Machine-learning estimates (not calculations):

Crystal & Theory & Remark & Barrier height Φ$_{Bn}$ [eV] \\
\hline
VIr$_3$ on top of Si(001) & ML-r²SCAN with HSE06 band edges & this method failed a lab check & 0.66 \\
TiGa$_3$ on top of AlGaSb$_2$(001) & ML-r²SCAN with HSE06 band edges & this method failed a lab check & 0.50 \\
PtSn$_4$ on top of AlGaAs$_2$(001) & ML-r²SCAN with HSE06 band edges & this method failed a lab check & 0.97 \\
HfRh$_3$ on top of GaSb(001) & ML-r²SCAN with HSE06 band edges & this method failed a lab check & 0.45 \\